| Formula | Space group | Method | Predicted minimum vertical gap between the valence and conduction bands [eV] |
|---|---|---|---|
| Th3Sc2Ti2AgN9 | Ima2 | ML-r2SCAN | 1.19 |
| Y3RuO7 | C222_1 | ML-HSE06 | 2.43 |
| HfCrO5 | Pna21 | ML-r2SCAN | 2.12 |
| Sr4Li2Pb2F19 | Cm | ML-HSE06 | 2.73 |
| K4Ta3Ti4Ir3O22 | P-1 | ML-HSE06 | 2.78 |
| Cs2CrFCl6 | Fm-3m | ML-HSEsol | 1.60 |
| BaSr2Sn3P4Se3 | P2_1 | ML-HSE06 | 1.79 |
| Ba3CuRu2O9 | P2_1/m | ML-r2SCAN | 0.71 |
| La6PtI10 | P-1 | ML-HSE06 | 0.89 |
| ZrInP3Se2S10 | Fdd2 | ML-HSE06 | 2.68 |
| Ti(N3)Cl3 | P-1 | ML-r2SCAN+rVV10 | 2.46 |
| SrCdSe2 | Pmn2_1 | ML-r2SCAN+rVV10 | 1.62 |